Estimates from a network trained on simulations for known or invented materials:

| compound | theory | specific mass [g/cc] |
|---|---|---|
| amorphous La45Si44Y11 oxynitride with 20% N | an ML model of a learned potential | 4.86 |
| a-Te0.63Sb0.19As0.18 | an ML model of a learned potential | 5.83 |
| a-Si0.67Al0.2Ta0.13O1.96 | an ML model of a learned potential | 2.91 |
| amorphous silicon yttrium oxynitride (Si0.59Y0.41O0.954N0.56) | an ML model of a learned potential | 3.88 |
| amorphous Al48As29Ta23 oxide | an ML model of a learned potential | 4.31 |
| a-As0.37Te0.36Se0.17Si0.1 | an ML model of a learned potential | 4.63 |
| amorphous silicon yttrium strontium oxynitride (Si0.63Y0.25Sr0.12O1.481N0.183) | an ML model of a learned potential | 3.42 |
| amorphous silicon strontium scandium titanium oxynitride (Si0.71Sr0.14Sc0.1Ti0.05O1.455N0.237) | an ML model of a learned potential | 2.87 |
| amorphous silicon aluminum scandium oxynitride (Si0.63Al0.32Sc0.05O1.004N0.541) | an ML model of a learned potential | 2.77 |
| a-Te0.43As0.31Ge0.13Se0.13 | an ML model of a learned potential | 4.99 |
| amorphous Sb52Y34La14 oxynitride with 22% N | an ML model of a learned potential | 5.27 |
| amorphous Ge73Se27 | an ML model of a learned potential | 4.77 |
| amorphous silicon titanium tantalum oxynitride (Si0.58Ti0.31Ta0.11O1.572N0.322) | an ML model of a learned potential | 3.43 |
| amorphous As80Al20 oxide | an ML model of a learned potential | 3.34 |
| amorphous Ge11As5Se59Te25 | an ML model of a learned potential | 4.55 |
| a-Se0.53As0.43Sb0.04 | an ML model of a learned potential | 4.35 |
| a-Ga0.89Ta0.11Ox | an ML model of a learned potential | 4.75 |
| amorphous Mg67Ta17Si16 oxide | an ML model of a learned potential | 4.22 |
| a-S0.51As0.49 | an ML model of a learned potential | 3.21 |
| a-Si0.81Y0.14Al0.05Ox | an ML model of a learned potential | 2.58 |
| amorphous 44TiO$_{2}$·41MgO·15SiO$_{2}$ | an ML model of a learned potential | 3.56 |
| a-Se0.46Si0.31As0.23 | an ML model of a learned potential | 3.40 |
| amorphous Mg54Si46 oxynitride with 16% N | an ML model of a learned potential | 2.76 |
| a-Si0.75Sc0.21La0.04O1.88 | an ML model of a learned potential | 2.60 |